Machine-learning estimates, not calculations

cubic Ge(111) covered by orthorhombic CaAg(010)
functional: estimated r2SCAN+rVV10
remark: this method failed a lab check: work of separation
work per unit area to separate the interface into two free surfaces: 1.9 J/m²

I41/amd TbVO4(100) on R-3 BaSnF6(11-20)
functional: estimated r2SCAN+rVV10
work per unit area to separate the interface into two free surfaces: 0.6 J/m²